Estimates for ideal, clean interfaces

I4/mmm TaNi2(001) on P21/m ZrS3(001)
functional: ML-estimated r2SCAN+rVV10
remark: this method failed a lab check: work of separation
work of separation: 2.33 J/m²

pseudobrookite-type Ta3N5(110) with a Zn(0001) overlayer
functional: ML-estimated r2SCAN+rVV10
remark: this method failed its lab check
work of separation: 0.88 J/m²

Dy(10-10) [P63/mmc] on MoTe2(0001) [P63/mmc]
functional: ML-estimated r2SCAN+rVV10
remark: this method failed a lab check: work of separation
work of separation: 1.37 J/m²

ZnO(10-10) [P63mc] on RbHgF3(110) [Pm-3m]
functional: ML-estimated r2SCAN+rVV10
work of separation: 1.14 J/m²

Al-terminated 211 MAX-type Ta2AlC(0001) with a Sc(0001) overlayer
functional: ML-estimated r2SCAN+rVV10
remark: this method has passed no lab check, and failed one on pairs that react
work of separation: 3.11 J/m²

MoO2(010) [P21/c] on Ni(100) [Fm-3m]
functional: ML-estimated r2SCAN+rVV10
work of separation: 2.12 J/m²

Ru7B3(10-10) [P63mc] on Y2C(0001) [R-3m]
functional: ML-estimated r2SCAN+rVV10
work of separation: 3.58 J/m²

SrHfO3(001) [Pnma] on MgAl2O4(110) [Fd-3m]
functional: ML-estimated r2SCAN+rVV10
work of separation: 2.83 J/m²

ZrTe2(0001) [P-3m1] on Ag2BaSnS4(010) [I222]
functional: ML-estimated r2SCAN+rVV10
remark: this method failed a lab check: work of separation
work of separation: 0.25 J/m²

Ti2N(111) [P42/mnm] on Dy(0001) [P63/mmc]
functional: ML-estimated r2SCAN+rVV10
work of separation: 3.03 J/m²

RbTbSe2(0001) [R-3m] on Ge4As2Te7(0001) [R-3m]
functional: ML-estimated r2SCAN+rVV10
work of separation: 0.28 J/m²

Hf3AlN(010) [Cmcm] on Y2GeO5(20-1) [C2/c]
functional: ML-estimated r2SCAN+rVV10
remark: this method failed a lab check: work of separation
work of separation: 2.51 J/m²

P-6m2 NbN(10-10) on Imm2 Cu2GeTe3(010)
functional: ML-estimated r2SCAN+rVV10
work of separation: 0.54 J/m²

Cmcm YSi(111) on Pnnm FeP2(101)
functional: ML-estimated r2SCAN+rVV10
remark: this method failed a lab check: work of separation
work of separation: 2.53 J/m²

Pt3Ge(101) [I4/mcm] on Pt(110) [Fm-3m]
functional: ML-estimated r2SCAN+rVV10
work of separation: 3.66 J/m²

SrAg5(10-10) [P6/mmm] on NbN(10-10) [P-6m2]
functional: ML-estimated r2SCAN+rVV10
work of separation: 1.93 J/m²